Estimates, from a fitted model

For each compound: ML-estimated point of fusion [K]; ML-estimated heat conductivity [W/(m K)]; ML-estimated mean atomic volume [Å³ per atom]
Ho3Zr6Ag2 intermetallic: 1333 11 24.0
hafnium dinitride [Pnma]: 2436 21 9.90
AlNa3RbBr7 (aluminum sodium rubidium bromide): 689 0.43 31.3
Yb26Pd8Ga9: 969 5.8 25.8
LuInSnS4 (lutetium indium tin sulfide): 1279 0.9 23.0
Sm2W5O13 (samarium tungsten oxide): 1998 3.6 12.45
BaBrCl: 1115 1.0 31.3
Cd2Pb intermetallic: 467 24 26.1